Rough figures, taken from calculations and perturbed at random.

The predicted upper limit on E_mig for 3D diffusion for Fe migration by the interstitial mechanism in ZrO2 (P21/c, monoclinic, charge 0, unpaired electrons: 2), using approximate r2SCAN, is about 2.26 eV.
Based on approximate r2SCAN, the upper limit on E_mig for 3D diffusion for migration of the Au interstitial in rhombohedral TaLiO3 (#161, q = +1) (remark: The r2SCAN search in 80 sites also met a path whose top is at only about 1.3 eV) is estimated at 1.20 eV.
The table lists the approximate r2SCAN upper limit on E_mig for 3D diffusion for migration of the Co interstitial in rutile SnO2 (#136, q = +3) (remark: At the highest saddle the closed shell isn't the lowest electronic state; If the spin changes on the way, to 2 unpaired electrons, the barrier in r2SCAN could be as low as 1.11 eV; If the spin changes on the way, to 2 unpaired electrons, the barrier in HSE06 could be as low as 0.92 eV; If the spin changes on the way, to 4 unpaired electrons, the barrier in r2SCAN in the smaller cell could be as low as 1.18 eV) as 3.3 eV.
For the upper limit on E_mig for 3D diffusion of migration of the Ge interstitial in α-quartz SiO2 (#154, q = +2), approximate r2SCAN yields 1.3 eV.
The entry for migration of the Zn interstitial in bulk 2H-WSe2 (#194, q = 0) records the approximate r2SCAN upper limit on E_mig for 3D diffusion as about 3.7 eV.
The approximate r2SCAN functional places the upper limit on E_mig for 3D diffusion for migration of the Hf interstitial in rhombohedral YOF (#166, q = +2, unpaired electrons: 2) (remark: If the spin changes on the way, to 0 unpaired electrons, the barrier in r2SCAN could be as low as 3.91 eV) at 4.5 eV.
For the upper limit on E_mig for 3D diffusion of P migration by the interstitial mechanism in HfO2 (Pca21, polar orthorhombic, charge -1), approximate r2SCAN yields about 1.88 eV.
In this work, the upper limit on E_mig for 3D diffusion for C migration by the interstitial mechanism in WS2 (P63/mmc, bulk 2H, charge 0) at the approximate r2SCAN level is 2.69 eV.
The approximate r2SCAN result for the upper limit on E_mig for 3D diffusion of migration of the Ru interstitial in α-quartz GeO2 (#152, q = +1, unpaired electrons: 3) is 0.77 eV.
The approximate r2SCAN value of the upper limit on E_mig for 3D diffusion for Si migration by the interstitial mechanism in YOF (R-3m, rhombohedral, charge 0) (remark: In r2SCAN a form with the displaced host atom further from the guest, or the host further rearranged, lies up to 0.4 eV below the lowest compact form; In r2SCAN the search met a form with two or more host atoms on other elements' sites, 1.7 eV under the path's top) is about 0.98 eV.
For reference, the approximate r2SCAN upper-bound estimate of the (1 -1 0) in-plane migration energy barrier for Hf migration by the vacancy mechanism in GeO2 (P42/mnm, rutile, on Ge's site, paired with a vacancy of Ge, charge -4) is about 3.28 eV.
According to approximate r2SCAN, the upper limit on E_mig for 3D diffusion for Ti-vacancy-assisted migration of Ti-site Sn in hcp Ti (#194) equals 0.93 eV.
The table lists the approximate r2SCAN upper limit on E_mig for 3D diffusion for migration of the Zn interstitial in θ-Al2O3 (#12, q = +2) as about 2.16 eV.
The approximate r2SCAN number for the upper-bound estimate of the (0 1 0) in-plane migration energy barrier of migration of the Ca interstitial in polar orthorhombic HfO2 (#29, q = +2) (remark: r2SCAN's barrier changed by +0.47 eV from the smaller supercell to the larger, so it may not be converged in the cell's size) is 2.3 eV.
